Mg$_{In}$ in Ba$_2$In$_2$O$_5$ (barium indium oxide) (#46) was studied in ML-DD-RSH-CAM (remark: further charges may be stable), where its E(1+/0) - E$_{VBM}$ equals 0.62 eV.
F$_{Te}$ in ordered CdTe$_{0.25}$Se$_{0.75}$ (#215) was studied in ML-r²SCAN+rVV10 with HSE06 band edges (remark: further charges may be stable), where its E(1+/0) - E$_{VBM}$ equals 1.39 eV.
Within ML-r²SCAN with HSE06 band edges, a vanadium substitutional on bismuth in Bi$_6$HfO$_8$(PO$_4$)$_2$ (#5) (remark: further charges may be stable) is found to have an E(1+/0) - E$_{VBM}$ of 2.36 eV.
Within ML-r²SCAN with HSE06 band edges, O$_{i}$ in Fe$_2$CoNi$_6$Ru$_2$RhO$_{16}$ (#44) (remark: further charges may be stable) is found to have an E(1+/0) - E$_{VBM}$ of 0.57 eV.
Sb$_{Sn}$ in intermetallic Ba$_3$Sn$_2$ (#96) was studied in ML-HSE (remark: further charges may be stable), where its E(1+/0) - E$_{VBM}$ equals 0.66 eV.
Within ML-r²SCAN with HSE06 band edges, Al on Bi's site in BiAl2Se4 (P4/nnc) (remark: further charges may be stable) is found to have an E(1+/0) - E$_{VBM}$ of 0.68 eV.
Within ML-r²SCAN with HSE06 band edges, Cl$_{O}$ in scheelite-type rubidium metaperiodate (remark: further charges may be stable) is found to have an E(1+/0) - E$_{VBM}$ of 2.49 eV.
Within ML-HSE, F$_{S}$ in GeS$_2$ (germanium disulphide) (#142) (remark: further charges may be stable) is found to have an E(1+/0) - E$_{VBM}$ of 1.77 eV.
Within ML-HSE, V$_{La}$ in LaTa$_2$O$_5$N (#14) (remark: further charges may be stable) is found to have an E(1+/0) - E$_{VBM}$ of 0.95 eV.
V$_{Zr}$ in palladium zirconium oxide (PdZr$_7$O$_{16}$) (#1) was studied in ML-r²SCAN with HSE06 band edges (remark: further charges may be stable), where its E(1+/0) - E$_{VBM}$ equals 0.99 eV.
Te$_{I}$ in ErMoO$_4$I (#12) was studied in ML-r²SCAN with HSE06 band edges (remark: further charges may be stable; 4f levels left out), where its E(1+/0) - E$_{VBM}$ equals 0.95 eV.
V$_{Se}$ in La$_4$Si$_2$O$_7$Se$_3$ (#141) was studied in ML-DD-RSH-CAM (remark: further charges may be stable), where its E(1+/0) - E$_{VBM}$ equals 3.39 eV.
Within ML-r²SCAN with HSE06 band edges, N on Nd's site in Nd3NS3 (Pnma) (remark: further charges may be stable; 4f levels left out) is found to have an E(1+/0) - E$_{VBM}$ of 0.92 eV.
Within ML-r²SCAN with HSE06 band edges, C$_{O}$ in Al$_2$O$_3$ (aluminum(III) oxide) (#114) (remark: further charges may be stable) is found to have an E(1+/0) - E$_{VBM}$ of 2.73 eV.
A N_O center in AlBe₃AgO₅ (R3̄m) was studied in ML-r²SCAN with HSE06 band edges (remark: further charges may be stable), where its E(1+/0) - E$_{VBM}$ equals 0.32 eV.
Cr$_{Hf}$ in hafnium titanium sulfide (Hf$_2$TiS$_6$) (#12) was studied in ML-r²SCAN+rVV10 with HSE06 band edges (remark: further charges may be stable), where its E(1+/0) - E$_{VBM}$ equals 0.21 eV.